# Approximate values from a learned model for materials that may not exist (not calculations)

When a Fe/ZnTe (001) stack is calculated with ML-r2SCAN with HSE06 band edges (remark: this method failed a lab check), the n-type Schottky barrier height is 1.4 eV.

We ran ML-r2SCAN, quasi-harmonic to first order on MnRh4Sn6 (space group I-42m) and found that its direction-averaged linear expansion coefficient α_L(300 K) computed with the r2SCAN functional is 11 ×10⁻⁶ K⁻¹.

When melt-quenched amorphous Ta0.76Si0.17Zr0.07O2.38 is calculated with ML-r2SCAN+rVV10 (remark: a learned potential made the glass), the dens. is 6.5 g/cm³.

We ran ML-RPBE on La2Al2Te (10-11) (space group R-3m) and found that its N adsorption energy (RPBE) is -1.4 eV.

We ran ML-r2SCAN+rVV10 with HSE06 band edges on Pd (111) in contact with rhombohedral oxyfluoride-structured YOF (0001) and found that its n-type Schottky barrier height is 3.8 eV.

We ran ML-r2SCAN on HfNi4Pt (space group F-43m) and found that its heat of formation is -0.5 eV/atom.

We ran ML-r2SCAN on Cs2SnW3O12 (space group C2) and found that its heat of formation is -2.3 eV/atom.

When MgAg6Sn (space group P4/mmm) is calculated with ML-r2SCAN+rVV10, the heat of formation is 0.0 eV/atom.

We ran ML-r2SCAN on a learned potential's paths on aluminum diffusion via vacancies in Sc4W2Al3C3 (space group C2/c) (path: the easiest) and found that its migration energy ΔE_m is 0.9 eV.

We ran ML-r2SCAN with HSE06 band edges on interstitial magnesium in Mg3B2N4 (space group Pnnm) (at the chemical potential limit most favorable to the defect) (remark: further charges may be stable) and found that its formation energy with the Fermi level at midgap is 0.5 eV.

We ran ML-HSE06+SOC on the junction between In0.3125Al0.375Ga0.3125As0.25Sb0.75 and AlAs1−xSbx (x = 0.25) grown on GaSb(001) (remark: this method failed a lab check) and found that its VBO (In0.3125Al0.375Ga0.3125As0.25Sb0.75 − AlAs0.75Sb0.25) is 0.4 eV.

When CaZn15Be16S32 (100) (space group I-4m2) is calculated with ML-r2SCAN, the surface energy σ is 0.6 J/m².

We ran ML-r2SCAN+rVV10 on (SF2)(PF5) (space group Amm2) and found that its heat of formation is -2.3 eV/atom.

We ran ML-r2SCAN+rVV10 on Eu4Rh2I (space group Pmc21) and found that its modulus of rigidity (G) is 17 GPa.

When Ba2LaYGa2O8 (space group P21/m) is calculated with ML-r2SCAN, the incompressibility is 102 GPa.

We ran ML-r2SCAN on Sr7Pt5 (space group C2/m) and found that its heat of formation is -0.8 eV/atom.

We ran ML-r2SCAN with HSE06's shift on melt-quenched amorphous Mg0.6B0.36P0.04O1.24 (remark: a learned potential made the glass; this method failed a lab check) and found that its predicted E_g (Tauc) is 5.9 eV.

When Y3MnAlO7 (space group P1) is calculated with ML-r2SCAN, the electron effective mass is 0.6 m₀.

We ran ML-r2SCAN+U on Cu and Y on each other's sites in YCuMo6O12 (space group Fmmm) (charge: 0) and found that its close anti-site pair energy is 1.8 eV.

When SrZn2Al3 (100) (space group Pmmm) is calculated with an ML model of the study of adsorption in HSE06+D4 (starting from r2SCAN's structures), the H adsorption energy (HSE06+D4) is -0.5 eV.

We ran ML-HSE06+SOC on the junction between AlP and In0.25Al0.5625Ga0.1875As0.375Sb0.625 grown on GaAs(001) (remark: this method failed a lab check) and found that its CBO (In0.25Al0.5625Ga0.1875As0.375Sb0.625 − AlP) is 0.5 eV.

We ran ML-r2SCAN with HSE06 band edges on a PtAl2/GaP (110) stack (remark: this method failed a lab check) and found that its n-type Schottky barrier height is 1.3 eV.

When NpO2(CO3) (space group Imm2) is calculated with ML-r2SCAN and r2SCAN+rVV10, the electronic part of the relative permittivity (ε_el) is 3.4.

We ran ML-r2SCAN on melt-quenched amorphous silicon germanium oxynitride (Si0.61Ge0.39O1.742N0.172) (remark: a learned potential made the glass) and found that its static relative permittivity is 4.9.